Predictions of a model fitted to DFT (not simulated directly)

ML-r2SCAN+rVV10 with HSE06 band edges gives the ZrTe₂–phosphorene monolayer interface (remark: this method failed a lab check) an electron Schottky barrier of 1.1 eV.
ML-r2SCAN+rVV10 with HSE06 band edges predicts that monolayer MoSSe (S side down) on Fe(100) (remark: this method failed a lab check) has an electron Schottky barrier of 0.5 eV.